Estimated by a model fitted to DFT

## Fm-3m Na2Se(110) on P41212 SiO2(001)
ML-predicted r2SCAN+rVV10 results
work of separation: 1.66 J/m²

## cubic TaN(100) grown on Co₂MnGe(100)
ML-predicted r2SCAN+rVV10 results
work of separation: 3.43 J/m²

## hexagonal La(0001) grown on RbBr(110)
ML-predicted r2SCAN+rVV10 results
remark: this method failed a lab check: work of separation
work of separation: 0.46 J/m²

## MnSb(10-10) grown on Si₃Ge(210) [diamond structure (310)]
ML-predicted r2SCAN+rVV10 results
remark: this method failed a lab check: work of separation
work of separation: 1.82 J/m²

## CoPt(100) grown on YTaO₄(010)
ML-predicted r2SCAN+rVV10 results
remark: this method failed a lab check: work of separation
work of separation: 1.07 J/m²

## PtAs₂(110) grown on Li₂Se(110)
ML-predicted r2SCAN+rVV10 results
work of separation: 0.98 J/m²

## Li(100) grown on RbLaO₂(10-14)
ML-predicted r2SCAN+rVV10 results
remark: this method failed a lab check: work of separation
work of separation: 0.51 J/m²

## Pnma CoB(001) on P63/mmc Zn(0001)
ML-predicted r2SCAN+rVV10 results
work of separation: 2.82 J/m²